Neither calculated nor measured, every value below is a machine-learned model's estimate of what the named method would find. Some random noise has been added.

The table lists the surrogate HSE06 defect-defect binding energy for SiGe, ordered as zinc blende (the real alloy is random) with Y at a site normally held by Si sitting right next to Ni at an interstitial site (remark: all defects neutral) as 1.9 eV.
As for Si (Fd-3m) with a single Mg atom replacing Si sitting right next to Cd substituting for Si, the complex binding energy (sum of the two neutral formation energies minus that of the neutral pair) with surrogate HSE06 comes out at about 1.15 eV.
Evaluating the neutral-pair binding energy for the nearest-neighbour configuration of a single H interstitial and a single Ta atom replacing Si in Si with surrogate HSE06 gives about 1.4 eV.
For reference, the surrogate HSE06 defect-defect binding energy for Ge (Fd-3m) containing one Hf atom in an interstitial position and Se at a site normally held by Ge as nearest neighbours (remark: all defects neutral) is about 1.4 eV.
Surrogate HSE06 binding energy (separated minus paired, all defects neutral) for one Ni atom in place of a host Ge atom paired with Na on a host lattice site at nearest-neighbour distance in germanium: 1.3 eV.
The surrogate HSE06 data give the pair dissociation energy (energy needed to split the neutral pair into isolated neutral defects) for Hf substituting for Ge directly beside Au substituting for Si in SiGe (F-43m) as 1.0 eV.
Based on surrogate HSE06, the association energy (energy released on pairing, with all species neutral) for interstitial S with an interstitial Mn atom as its nearest neighbour in Si (Fd-3m) is estimated at about 1.1 eV.
For the nearest-neighbour pair of an interstitial C atom and a single Zn interstitial in SiGe (F-43m), the neutral binding energy (referenced to the two isolated neutral defects, positive if pairing is favoured) at the surrogate HSE06 level of theory is about 1.6 eV.
